V(OH)F (P212121) | ML-r2SCAN+U | ΔHf: -2.14 eV per atom
PuFe₂B₂ (I4/mmm, no. 139) | ML-GGA-PBEsol | ΔHf: -0.39 eV per atom